Estimates for ideal, clean interfaces

| crystal | functional | remark | result |
|---|---|---|---|
| P-3m1 Co$_{2}$AlSi$_{2}$(0001)/Fm-3m Co$_{2}$MnSi(111) interface | estimated r²SCAN+rVV10 | - | interface separation energy 5.5 J m⁻² |
| P-6m2 tungsten mononitride (10-10)/Pm-3m NbIr$_{3}$(110) interface | estimated r²SCAN+rVV10 | - | interface separation energy 3.2 J m⁻² |
| Fm-3m copper(110)/P6$_{3}$/mcm Y$_{5}$Ge$_{3}$(10-10) interface | estimated r²SCAN+rVV10 | - | interface separation energy 3 J m⁻² |
| I4$_{1}$/amd tin(101)/Pnma thallium(III) fluoride (010) interface | estimated r²SCAN+rVV10 | this method failed a lab check: work of separation | interface separation energy 2.3 J m⁻² |
| Cmcm CaTi2O4(021) on Fm-3m TaC(100) | estimated r²SCAN+rVV10 | - | interface separation energy 2.6 J m⁻² |
| I4/mmm indium(110)/Im-3m tantalum(100) interface | estimated r²SCAN+rVV10 | - | interface separation energy 3 J m⁻² |
| P6$_{3}$/mmc Zr$_{2}$InN(10-10)/I4$_{1}$/a calcium tungstate (112) interface | estimated r²SCAN+rVV10 | this method failed a lab check: work of separation | interface separation energy 1 J m⁻² |
| P4/nmm zirconium silicon sulfide (001)/Aea2 Si$_{2}$CN$_{4}$(100) interface | estimated r²SCAN+rVV10 | this method failed a lab check: work of separation | interface separation energy 0.5 J m⁻² |
| Fd-3m LiZn(100)/P6$_{3}$/mmc barium nickelate (11-20) interface | estimated r²SCAN+rVV10 | this method failed a lab check: work of separation | interface separation energy 2.1 J m⁻² |
| Ce(001) on Sn-ended Ti2SnC(0001) (211 MAX structure) | estimated r²SCAN+rVV10 | this method has passed no lab check, and failed one on pairs that react | work of interfacial separation per unit area 2.8 J m⁻² |
| Cmcm zirconium disilicide (010)/I4/mmm zirconium trialuminide (001) interface | estimated r²SCAN+rVV10 | - | interface separation energy 3 J m⁻² |
| Pnma Ni3B(011) on P63/mmc Er(0001) | estimated r²SCAN+rVV10 | - | interface separation energy 4.3 J m⁻² |
| Fm-3m hafnium nitride (100)/Pm-3m AuZn(111) interface | estimated r²SCAN+rVV10 | - | interface separation energy 2.1 J m⁻² |
| Pm-3m strontium manganite (111)/P2$_{1}$ ditellurium pentoxide (001) interface | estimated r²SCAN+rVV10 | - | interface separation energy 1.7 J m⁻² |
| R-3m thallium bismuth sulfide (10-11)/I4/mmm Rb$_{2}$HgO$_{2}$(101) interface | estimated r²SCAN+rVV10 | - | interface separation energy 0.7 J m⁻² |
| I4/mcm TiSb2(112) on R-3m B13C2(0001) | estimated r²SCAN+rVV10 | - | interface separation energy 2.7 J m⁻² |